These calculated values have been blurred a little, so none is exact.

Approximate HSE | Ca at the Ga position next to Fe at the Ga position (CaGa–FeGa) in wurtzite GaN | E$_{b}$ for E$_{F}$ at midgap (positive means attraction) | about 0.1 eV
Q: What is the approximate r²SCAN E$_{b}$ for (Vac$_{\mathrm{Ti}}$-H$_{\mathrm{i}}$)$^{•}$ from Vac$_{\mathrm{Ti}}^{×}$ + H$_{\mathrm{i}}^{•}$ (positive means attraction) for a vacancy of Ti next to interstitial H in rutile TiO2 (P42/mnm) (remark: sensitive to the host's soft mode; the host may rearrange around v_Ti–H_i(+1); the host may rearrange around v_Ti(0))? A: about 0.1 eV.
In the case of substitutional P on the As site at the AlAs/GaAs(001) interface (incorporated dose: 1.56x10^14 at/cm2), the shift in band alignment of AlAs with respect to GaAs from approximate r²SCAN is 0.0 eV.
Method: approximate HSE; property: migration barrier along [1 0 0]; structure: migration of the Au interstitial in ordered ferroelectric HfZrO$_{4}$ (No. 7, charge state -1) (remark: In r2SCAN a form with the displaced host atom further from the guest, or the host further rearranged, lies up to 0.1 eV below the lowest compact form); value: about 1.58 eV.
Our approximate HSE estimate of the transition level ε(+/0) measured down from the CBM for antisite As on the Ga sublattice next to Be at the Ga position (AsGa–BeGa) in ZB GaAs is 0.9 eV.
For the migration barrier along [0 1 0] of migration of the H interstitial in orthorhombic Si$_{2}$N$_{2}$O (No. 36, charge state -1), approximate HSE yields 1.14 eV.
The migration barrier along [0 0 1] obtained with approximate r²SCAN for migration of the Zn interstitial in orthorhombic Si$_{2}$N$_{2}$O (No. 36, charge state +2) is about 0.65 eV.
Q: What is the approximate HSE E$_{b}$ for neutral defects (positive means attraction) for Be at the Al position next to Si at the Al position (BeAl–SiAl) in wurtzite AlN? A: 5.0 eV.
